Machine-learning estimates, not calculations

Y(0001) on top of HfN(001) (rock salt structure) by ML-estimated r2SCAN+rVV10 (remark: this method has passed no lab check, and failed one on pairs that react) → work of separation 2.56 J/m²
CuZn(110) on top of YAlO3(001) (orthorhombic perovskite structure) by ML-estimated r2SCAN+rVV10 (remark: this method failed a lab check: a work of adhesion's change between two substrates) → work of separation 1.22 J/m²
RbO(013)/YScO3(110) junction by ML-estimated r2SCAN+rVV10 → work of separation 0.97 J/m²
Ti(10-10)/RbYS2(10-14) junction by ML-estimated r2SCAN+rVV10 (remark: this method failed a lab check: work of separation) → work of separation 1.56 J/m²